Calculated results with some random noise added

approximate HSE06 gives an interstitial Cu atom immediately neighbouring substitutional N on the O site in α-Al2O3 a binding energy for N_O(+1) + Cu_i(+2) → N_O–Cu_i(+3) of 0.38 eV.
approximate r2SCAN gives F atom at an interstitial site in charge state +1 in monoclinic HfO2 (remark: The r2SCAN search in 96 sites also met a path whose top is at only about 1.8 eV; At the highest saddle the closed shell isn't the lowest electronic state; If the spin changes on the way, to 2 unpaired electrons, the barrier in r2SCAN could be as low as 1.86 eV; If the spin changes on the way, to 2 unpaired electrons, the barrier in HSE06 could be as low as 2.31 eV) a migration barrier (within the (1 0 0) plane) of 1.85 eV.
approximate HSE06 gives substitutional Mn on the Ga sublattice next to a V_Ga vacancy in wurtzite GaN a pair binding energy (Mn_Ga(-1) + v_Ga(-1) → Mn_Ga–v_Ga(-2)) of 0.51 eV.
approximate HSE06 gives the first-neighbour pair formed by La occupying one Hf site and N at a site normally held by O in zircon-type HfSiO4 a CBM-referenced depth of ε(0/-1) of 5.47 eV.